Learned estimates of DFT results (not first-principles results).

We ran ML-HSE06 hybrid DFT on Tb2Po5O13 in I-4m2 (remark: without LO-TO splitting) and found that its highest Γ-point phonon frequency is 673 cm^-1. When SrBi3Fe3TiO12 in R3 is calculated with ML-r2SCAN+U (remark: without LO-TO splitting), the highest Γ-point phonon frequency is 744 cm^-1.